# Values estimated by a neural network for known or invented materials (not simulated directly)

With ML-DFT-r2SCAN, we obtain for the Be–Fe antisite pair in orthorhombic FeBeZr [Pnma, #62] (charge: 0) an E$_f$ (close antisite pair) of 0.42 eV.
With ML-DFT-r2SCAN, we obtain for the Ge–Sr antisite pair in trigonal Sr$_4$Ba$_2$Ge$_3$Te$_8$Se$_4$ [P$\bar{3}$, #147] (charge: 0) an E$_f$ (close antisite pair) of 1.97 eV.
Calculations on the Sb–Pd antisite pair in tetragonal Pd$_2$Gd$_5$Sb [I4/mcm, #140] (charge: 0) with ML-DFT-r2SCAN yield an E$_f$ (close antisite pair) of 0.90 eV.
Calculations on Ni and O on each other's sites in NiO [P63mc] (charge: 0) with ML-r2SCAN+U yield an E$_f$ (close antisite pair) of 11.40 eV.
With ML-DFT-r2SCAN, we obtain for the Au–Al antisite pair in hexagonal AlAu [P6/mmm, #191] (charge: 0) an E$_f$ (close antisite pair) of 1.41 eV.
With ML-DFT-r2SCAN, we obtain for Fe and Cs on each other's sites in Cs6Fe2S3O3 [Cmce] (charge: 0) an E$_f$ (close antisite pair) of 3.46 eV.
Calculations on Co and Hf on each other's sites in Hf2CoZn [P4/mmm] (charge: 0) with ML-DFT-r2SCAN yield an E$_f$ (close antisite pair) of 2.23 eV.
With ML-DFT-r2SCAN, we obtain for the Ga–Na antisite pair in orthorhombic GaNaK$_2$As$_2$ [Ibam, #72] (charge: 0) an E$_f$ (close antisite pair) of 1.15 eV.
Calculations on Sc and Zn on each other's sites in ScZn [Pm-3m] (charge: 0) with ML-DFT-r2SCAN yield an E$_f$ (close antisite pair) of 2.17 eV.
Calculations on the Au–Ag antisite pair in tetragonal Au$_4$Ag [I4/m, #87] (charge: 0) with ML-DFT-r2SCAN yield an E$_f$ (close antisite pair) of 0.20 eV.
Calculations on Bi and Ti on each other's sites in ZrTi2Bi [Cmcm] (charge: 0) with ML-DFT-r2SCAN yield an E$_f$ (close antisite pair) of 2.23 eV.
Calculations on the In–Pd antisite pair in orthorhombic InPd$_2$ [Pnma, #62] (charge: 0) with ML-DFT-r2SCAN yield an E$_f$ (close antisite pair) of 1.35 eV.
With ML-DFT-r2SCAN, we obtain for Co and P on each other's sites in CoP4O11 [P21/c] (charge: 0) an E$_f$ (close antisite pair) of 3.39 eV.
Calculations on the Pd–Zn antisite pair in tetragonal ZnPd$_5$Se [P4/mmm, #123] (charge: 0) with ML-DFT-r2SCAN yield an E$_f$ (close antisite pair) of 1.45 eV.
With ML-DFT-r2SCAN, we obtain for the Ag–Sc antisite pair in cubic AgNi$_2$Sc [Fm$\bar{3}$m, #225] (charge: 0) an E$_f$ (close antisite pair) of 0.84 eV.
Calculations on Nb and Al on each other's sites in Zr4Nb2Al3C3 [C2/c] (charge: 0) with ML-DFT-r2SCAN yield an E$_f$ (close antisite pair) of 2.55 eV.
With ML-DFT-r2SCAN, we obtain for the Sc–Zn antisite pair in cubic Au$_3$Cu$_3$Zn$_8$Sc [Pm$\bar{3}$m, #221] (charge: 0) an E$_f$ (close antisite pair) of 0.93 eV.
With ML-DFT-r2SCAN, we obtain for the S–Se antisite pair in orthorhombic Be$_{15}$Se$_{12}$S$_2$O [Immm, #71] (charge: 0) an E$_f$ (close antisite pair) of -0.24 eV.
With ML-DFT-r2SCAN, we obtain for the Ge–Bi antisite pair in triclinic BiGe$_3$Te$_6$ [P$\bar{1}$, #2] (charge: 0) an E$_f$ (close antisite pair) of 0.26 eV.
With ML-DFT-r2SCAN, we obtain for the Zr–Ni antisite pair in tetragonal Ni$_9$Zr$_2$Hf [P4/mmm, #123] (charge: 0) an E$_f$ (close antisite pair) of 2.60 eV.
Calculations on the F–Rh antisite pair in orthorhombic SnRhFAu [Pmmm, #47] (charge: 0) with ML-DFT-r2SCAN yield an E$_f$ (close antisite pair) of 1.26 eV.
Calculations on Cr and Ir on each other's sites in CrIr2O6 [P-31m] (charge: 0) with ML-DFT-r2SCAN yield an E$_f$ (close antisite pair) of 0.55 eV.
Calculations on the Y–Tb antisite pair in tetragonal IrY$_3$Tb$_3$La [P4mm, #99] (charge: 0) with ML-DFT-r2SCAN yield an E$_f$ (close antisite pair) of -0.11 eV.
With ML-DFT-r2SCAN, we obtain for the Ca–Cu antisite pair in tetragonal Cu$_4$CaS$_2$ [P4$_2$/mnm, #136] (charge: 0) an E$_f$ (close antisite pair) of 2.93 eV.